Estimates, from a fitted model

Each compound, then its ML-estimated electron effective mass [free electron masses]
HgGa5S8: 0.253
AlP2I9: 1.57
EuBr2: 0.52
Lu6Ti2CdSe9O9: 0.78
AlZn2InO5: 0.284
YCo3I12: 11.0
RuAs0.85Sb0.15S: 1.96
Gd3Os2S3Cl11: 6.9
Pb0.53Sn0.47Se: 0.069
Cs6Na3Sb4Br21: 0.58
Sc2Al6Cd3S15: 0.75
Bi2Pb2O7: 0.66
AgCd2AsO4: 0.460